A fitted model's guesses for possibly hypothetical materials (not first-principles results).

We ran ML-r2SCAN with HSE06 band edges on TaPd$_2$ deposited on InAlP$_2$(001) (remark: this method failed a lab check) and found that its electron barrier is 1.09 eV. We ran ML-r2SCAN on crystalline IrNb on amorphous HfO2 with 7 O/nm² between them (remark: a learned potential made the glass) and found that its unrelaxed work of separation is 3.63 J/m². When a film of RuAl(110) on Nb$_2$O$_5$(111) (B-type pentoxide structure) is calculated with ML-r2SCAN+rVV10 (remark: this method failed a lab check), the work of separation is 1.38 J/m². We ran ML-r2SCAN+rVV10 on ScTi$_4$P$_5$ (Cmcm) and found that its bulk modulus is 140 GPa. We ran ML-r2SCAN on amorphous Al57Mg40Si3 oxide (remark: a learned potential made the glass) and found that its static dielectric constant is 8.8. When YPd3 on AlN(10-10) is calculated with ML-r2SCAN with HSE06 band edges (remark: this method failed a lab check), the electron barrier is 2.76 eV. We ran ML-r2SCAN+U on ScFe2O6 (P1) and found that its electron effective mass is 4.4 m_e. We ran ML-r2SCAN with HSE06 band edges on a vacant Na site in NaSbSe$_2$ (Cc) (in the growth that favours it most) (remark: further charges may be stable) and found that its formation energy with Fermi level in mid gap is 0.26 eV. When IrP$_3$O$_9$ (P$\bar{1}$) is calculated with ML-HSE06, the electronic permittivity is 2.72. We ran ML-r2SCAN+rVV10 on amorphous calcium silicon oxynitride (Ca$_{0.55}$Si$_{0.45}$O$_{0.818}$N$_{0.421}$) (remark: a learned potential made the glass) and found that its Young's modulus is 95 GPa. When the (010) surface of Cu4GaTi3Zr4O24 (Immm) is calculated with ML-r2SCAN, the work function is 6.78 eV. When TiAl(101) on CoSi2(110) (fluorite structure) is calculated with ML-r2SCAN+rVV10 (remark: this method failed a lab check), the work of separation is 3.78 J/m². When BiGaO$_3$ (Pbcm) is calculated with ML-r2SCAN+U, the bulk modulus is 99 GPa. We ran ML-r2SCAN with HSE06 band edges on Pt$_2$Ge deposited on 4H-SiC(000$\bar{1}$) (remark: this method failed a lab check) and found that its electron barrier is 1.03 eV. When Ca$_3$TlBN$_4$ (R$\bar{3}$m) is calculated with ML-r2SCAN, the electronic permittivity is 5.70. When LaPd$_5$ deposited on InAlAs$_2$(110) is calculated with ML-r2SCAN with HSE06 band edges (remark: this method failed a lab check), the electron barrier is 0.59 eV. When the (331) dipotassium hexachlororuthenate surface (Fm$\bar{3}$m) is calculated with ML-r2SCAN+rVV10, the surface energy is 0.22 J/m2. We ran ML-r2SCAN on La$_2$Au$_4$GeY$_3$ (P$\bar{4}$m2) and found that its plasma frequency is 2.67 eV. We ran ML-r2SCAN+rVV10 with HSE06 band edges on the orthorhombic MgTe$_2$O$_5$(001)/M'-GdTaO$_4$(001) interface (remark: 4f levels left out) and found that its valence offset (film less substrate) is 2.33 eV. We ran ML-r2SCAN+rVV10 with HSE06 band edges on the cubic NaF(100)/cubic BAs(100) interface and found that its valence offset (film less substrate) is -3.29 eV. When a film of amorphous Ti$_{0.6}$Sc$_{0.4}$O$_{1.31}$N$_{0.33}$ on AlGaAs$_2$ is calculated with ML-r2SCAN with hybrid band edges (remark: a learned potential made the glass; this method failed a lab check), the electron barrier is -0.04 eV. When Ga$_{0.3125}$Al$_{0.6875}$As/GaAs on a (001) AlAs$_{0.9375}$Sb$_{0.0625}$ substrate is calculated with ML-HSE06 + spin-orbit coupling (remark: this method failed a lab check), the hole barrier from the first layer into the second is -0.41 eV. We ran ML-HSE06 on Ca$_9$Ge$_9$Bi$_4$Te$_6$Se$_6$ (P$\bar{1}$) and found that its estimated band gap is 0.65 eV. When amorphous tantalum oxynitride (TaO$_{1.522}$N$_{0.652}$) is calculated with ML-r2SCAN+rVV10 (remark: a learned potential made the glass), the Young's modulus is 126 GPa.